Calculated results with some random noise added

1. HfO2 (Pca21), nearest-neighbor pair of a Ta_Hf substitution and a C_O substitution: approximate HSE06 (remark: some electrons of C_O–Ta_Hf(-7) may be the host's own; C_O–Ta_Hf(-7) may not be converged; some electrons of Ta_Hf(-5) may be the host's own; Ta_Hf(-5) may not be converged) binding energy associated with C_O(-2) + Ta_Hf(-5) → C_O–Ta_Hf(-7) -0.66 eV